Crystal  Space group  Functional  Splitting of the top two valence bands [eV]
orthorhombic Ba₂BiYO₅  #36  ML-r²SCAN  0.08
monoclinic Te₈H₇BrO₃  #15  ML-r2SCAN+rVV10  0.02
SnTeSe2  P1  ML-r2SCAN+rVV10  0.58
tetragonal KTlUO₄  #107  ML-r²SCAN  0.51
monoclinic Ca(XeF₂)(BF₄)₂  #14  ML-r2SCAN+rVV10  0.00
monoclinic Na₁₀In₆Si₃Mo₄S₂₄  #7  ML-r2SCAN+rVV10  0.01
rhombohedral Ba₅(AsO₄)₃F  #166  ML-r²SCAN  0.00
Sr2Ho(BO3)2Cl  P21/m  ML-r²SCAN  0.02
monoclinic Na₂CaPbCl₆  #12  ML-r2SCAN+rVV10  0.64
triclinic KSrRhCl₆  #2  ML-r2SCAN+rVV10  0.00
triclinic Rb₂SnSe₂S  #2  ML-r2SCAN+rVV10  0.01
Al3SbAs2O12  C2  ML-r²SCAN  0.18